Within ML-r2SCAN, CaY2S3 [P-3m1] is found to have an estimated energy gap of 0.0 eV. strontium orthoplumbate (Sr2PbO4) [I4/mmm] was studied in ML-r2SCAN+rVV10, where its estimated energy gap equals 1.7 eV.